Estimated by a model fitted to DFT

ML-estimated HSE06 run on m-HfO2, nearest-neighbour pair of a single S atom replacing O and one Co atom in an interstitial position finished: association energy for S_O(+4) + Co_i(+2) → S_O–Co_i(+6) = -1.38 eV
ML-predicted HSE06 run on theta-alumina (space group C2/m), pair made of vanadium at an interstitial site and a Zn substitutional on Al (remark: shallow levels aren't counted) finished: (-/0) thermodynamic transition level above the valence band edge = 5.71 eV
ML-estimated HSE06 run on β-Ga2O3, Co_i interstitial beside a silicon atom occupying an oxygen site finished: binding energy (positive if they attract) (Si_O(0) + Co_i(+2) → Si_O–Co_i(+2)) = 0.65 eV
ML-HSE06 run on wurtzite GaN (space group P63mc), single P atom replacing Ga with one Ge atom in place of a host Ga atom as its nearest neighbour finished: binding energy (positive if they attract) (between neutral defects) = 0.27 eV
ML-HSE06 run on BN (space group P63/mmc), Pt migration by the interstitial mechanism, hexagonal, charge +2 finished: migration enthalpy = 0.61 eV
ML-estimated HSE06 run on silicon, In on the Si sublattice and O substituting for Si side by side finished: binding energy (positive if they attract) (In_Si(-1) + O_Si(+1) → In_Si–O_Si(0)) = 1.78 eV
ML-predicted HSE06 run on zinc-blende SiGe, nearest-neighbor pair of antimony substituting for silicon and gold substituting for germanium, an ordered alloy finished: charge-neutral pair binding energy = 1.43 eV
estimated HSE06 run on bixbyite Sc2O3, 1NN complex of one Zn atom in place of a host Sc atom with Nb substituting for Sc (remark: shallow levels aren't counted) finished: ε(+2/+1) above the valence band maximum = 0.55 eV